Machine-learning estimates, not calculations

TiGe2(010) (Fddd)/TiTe2(0001) (P-3m1) by estimated r²SCAN+rVV10 -> work of separation per unit area 0.55 J m⁻²
W(100) (Im-3m)/Nb2B3(111) (Cmcm) by estimated r²SCAN+rVV10 -> work of separation per unit area 5.16 J m⁻²